Within ML-DFT-HSE06, nitrogen replacing oxygen in Rh2O3(II)-type gallium oxide (remark: further charges may be stable) is found to have a (0/-) charge transition level above the VBM of 2.22 eV.
Strontium replacing barium in BaAl₂O(BO₃)₂ in R32 was studied in ML-r2SCAN with HSE06 band edges (remark: further charges may be stable), where its (0/-) charge transition level above the VBM equals 6.32 eV.
A rhodium vacancy defect in AgRhS₂ in R3̄m was studied in ML-DFT-HSE06 (remark: further charges may be stable), where its (0/-) charge transition level above the VBM equals 0.87 eV.
Aluminum replacing titanium in TiO₂ (titanium dioxide) in P4₂/mnm was studied in ML-DFT-HSE06 (remark: further charges may be stable), where its (0/-) charge transition level above the VBM equals 0.30 eV.
Within ML-DFT-HSE06, C on N's site in Lu3ONS2 in C2/m (remark: further charges may be stable) is found to have a (0/-) charge transition level above the VBM of 1.73 eV.
Within ML-r2SCAN with HSE06 band edges, Si on In's site in In2Si2O7 in C2/c (remark: further charges may be stable) is found to have a (0/-) charge transition level above the VBM of 4.58 eV.
Selenium replacing oxygen in BaGeO₃ (barium germanate) in C2/c was studied in ML-r2SCAN with HSE06 band edges (remark: further charges may be stable), where its (0/-) charge transition level above the VBM equals 4.89 eV.
Silicon replacing hafnium in ferroelectric orthorhombic hafnium oxide was studied in ML-DFT-HSE06 (remark: further charges may be stable), where its (0/-) charge transition level above the VBM equals 4.94 eV.
Lithium replacing strontium in SrSn(PO₄)₂ in C2/c was studied in ML-r2SCAN with HSE06 band edges (remark: further charges may be stable), where its (0/-) charge transition level above the VBM equals 1.68 eV.
Magnesium replacing praseodymium in NaPrTe₂ in Fd3̄m was studied in ML-r2SCAN+rVV10 with HSE06 band edges (remark: further charges may be stable; 4f levels left out), where its (0/-) charge transition level above the VBM equals 0.18 eV.
Molybdenum replacing sulfur in In₄SeS₃ in Pm was studied in ML-r2SCAN+rVV10 with HSE06 band edges (remark: further charges may be stable), where its (0/-) charge transition level above the VBM equals 1.04 eV.
Within ML-DFT-HSE06, In on Bi's site in Bi3RuO7 in C2221 (remark: further charges may be stable) is found to have a (0/-) charge transition level above the VBM of 0.99 eV.